Estimated by a model fitted to DFT

compound, space group, case, method, result
Ge, -, "-1 state of diffusing Ta interstitials, diamond-cubic", ML-r2SCAN, energy barrier for diffusion (excluding formation) 1.64 eV
bulk hexagonal BN, -, W on the B sublattice and a vacancy left by a missing B atom side by side, ML-estimated HSE06, binding energy of the +2 complex 3.37 eV
"Hf0.5Zr0.5O2 in hafnia's polar orthorhombic form, with Hf and Zr in alternate (001) planes", -, Fe on Zr's site next to Ta on Zr's site, estimated HSE06, binding energy (attraction positive) for Fe_Zr(-2) + Ta_Zr(-1) → Fe_Zr–Ta_Zr(-3) 0.04 eV
wurtzite GaN, -, interstitial F beside substitutional Re on the Ga sublattice, surrogate HSE06, reaction energy gain for Re_Ga(+3) + F_i(-1) → Re_Ga–F_i(+2) 1.57 eV
bixbyite In2O3, Ia-3, Mn at a site normally held by In immediately neighbouring the C_In substitutional defect, surrogate HSE06, binding energy when E_F lies at mid-gap 0.3 eV
3C-SiC, -, S substituting for C next to a Be interstitial, ML-estimated HSE06, E_B (neutral) 0.24 eV
rhombohedral LaAlO3, R-3c, Ga at a site normally held by Al with one As atom in place of a host O atom as its nearest neighbour, ML-predicted HSE06, energy released by the reaction As_O(-1) + Ga_Al(0) → As_O–Ga_Al(-1) 0.21 eV
θ-Al2O3, -, complex of silicon on the aluminum site and tin at an aluminum site, ML-predicted HSE06, binding energy of the +2 complex -0.48 eV